## La4Co2Sn5 in C2/m, (010) surface
ML-r2SCAN meta-GGA results
work function: 3.53 eV

## Dy$_2$NiSn$_6$(100) surface in Fm$\bar{3}$m
ML-r2SCAN meta-GGA results
surface energy: 0.63 J/m2

## Al$_5$Ga$_{10}$Co$_9$ in Cc
ML-r2SCAN meta-GGA results
plasma frequency: 1.78 eV

## Cs$_2$La$_2$CeO$_6$ in P1
ML-HSE06 hybrid DFT results
estimated band gap: 4.14 eV

## Zr$_4$PdIn in P2/m
ML-r2SCAN meta-GGA results
shear modulus: 41.0 GPa

## PbMoO$_3$(110) surface in I4/m
ML-r2SCAN meta-GGA results
ionization energy: 3.62 eV

## LuTi$_2$Ge$_2$ in I4/mmm
ML-DFT (PBEsol) results
phonon-limited resistivity at 300 K: 41.9 μΩ cm

## CaRuN$_3$(11$\bar{2}$) surface in P2/m
ML-r2SCAN meta-GGA results
work function: 3.47 eV

## Cs$_3$Ba$_3$Li$_3$YBi$_2$P$_3$ in Pmn2$_1$, antisite Bi on the Y sublattice
ML-HSE06 hybrid DFT results
remark: further charges may be stable
transition level above valence band (+1/0): 0.32 eV

## P-4m2 CdZnTe2(100) [zincblende (110)] on I4/mmm Ba2ZrO4(001)
ML-r2SCAN+rVV10 with HSE06 band edges results
valence offset (film less substrate): 1.48 eV

## Ag$_2$MnSiS$_4$ in I$\bar{4}$
ML-r2SCAN and HSE06 results
static permittivity: 8.0

## Mo(110)/Ni$_2$Si(210) (Co2Si structure) interface
ML-r2SCAN+rVV10 results
remark: this method failed a lab check
work of separation: 4.59 J/m²